Estimated by a model fitted to DFT

Crystal; Theory; Remark; W_sep [J/m²]
YNiSb(110) with a SrS2(001) overlayer; ML-r2SCAN+rVV10; -; 2.47
Ni(111) with a VN(100) overlayer; ML-r2SCAN+rVV10; -; 2.81
ZrRu(110) with a Mn2Au(001) overlayer; ML-r2SCAN+rVV10; -; 3.56
YP(100) with a HoTl(110) overlayer; ML-r2SCAN+rVV10; -; 1.31
Gd2BiO2(101) with a Ni3N(10-11) overlayer; ML-r2SCAN+rVV10; -; 2.23
I4/mmm Gd2BiO2(001) on Pnma TiB(001); ML-r2SCAN+rVV10; -; 2.9
Li2S(111) with a Ni3N(0001) overlayer; ML-r2SCAN+rVV10; this method failed a lab check: work of separation; 1
IrF3(10-14) with a trigonal GeO2(10-11) overlayer; ML-r2SCAN+rVV10; -; 2.24
Fm-3m Co(110) on R-3c AlF3(10-11); ML-r2SCAN+rVV10; this method failed a lab check: work of separation; 0.66
Pnnm Pd2B(010) on P42/mnm Ti2N(110); ML-r2SCAN+rVV10; -; 4.41
Ca4P2O(001) with a Ca2PI(10-14) overlayer; ML-r2SCAN+rVV10; -; 1.16
TaS2(0001) with a SrSn(001) overlayer; ML-r2SCAN+rVV10; -; 1.2
Ti(0001)/ZrC(110) interface; ML-r2SCAN+rVV10; this method has passed no lab check, and failed one on pairs that react; 4.89
BaMoO3(100) with a TiSi2(010) [Cmcm] overlayer; ML-r2SCAN+rVV10; -; 2.93
KMgF3(100) with a BaO2(001) overlayer; ML-r2SCAN+rVV10; -; 1.14
Cd(0001)/corundum-type In2O3(01−12) interface; ML-r2SCAN+rVV10; this method failed a lab check: a work of adhesion's change between two substrates; 1.02
P4/mmm MnPt(110) on Pm-3m YMg(100); ML-r2SCAN+rVV10; -; 3.35
TbVO4(100) with a PrCuS2(001) overlayer; ML-r2SCAN+rVV10; -; 0.89
Mo2C(010) with a Ni3B(001) overlayer; ML-r2SCAN+rVV10; -; 4.97
P-6m2 NbN(10-10) on Cmcm CrB(010); ML-r2SCAN+rVV10; -; 4.94
BaO(100) with an InN(10-10) overlayer; ML-r2SCAN+rVV10; -; 0.96
Cd2GeAs4(001) with a CaGeN2(110) overlayer; ML-r2SCAN+rVV10; -; 0.92
NiSb2(110) with a β-W(100) overlayer; ML-r2SCAN+rVV10; -; 3.75
PbTe(110) with a V(100) overlayer; ML-r2SCAN+rVV10; this method failed a lab check: work of separation; 1.92
La2O2Te(101) with a Ge(100) overlayer; ML-r2SCAN+rVV10; -; 0.72
6H SiC(0001)B with a Hf2N2S(0001) overlayer; ML-r2SCAN+rVV10; -; 1.92
Na(110) with a Co2Si(100) overlayer; ML-r2SCAN+rVV10; -; 1.64
BiOCl(001) with a Pt(100) overlayer; ML-r2SCAN+rVV10; this method failed a lab check: work of separation; 0.7
Pnma SrY2O4(001) on P-6m2 InSe(0001); ML-r2SCAN+rVV10; -; 0.42
RuIn3(001) with a TaAs2(20-1) overlayer; ML-r2SCAN+rVV10; this method failed a lab check: work of separation; 1.47
Hf(0001)/Al-terminated Ti3AlC2(0001) interface; ML-r2SCAN+rVV10; this method has passed no lab check, and failed one on pairs that react; 3.63
Ag2ZnSnS4(001) with a Cd(10-11) overlayer; ML-r2SCAN+rVV10; this method failed a lab check: work of separation; 0.93